1. ordered CdSe0.2S0.8 (P3m1), T/K = 300: ML-r²SCAN isotopically pure lattice thermal conductivity 6.8 W/(m K)
2. Zr6CuSn4IrPd (P-3m1), (10-13) surface: ML-r²SCAN work function 4.02 eV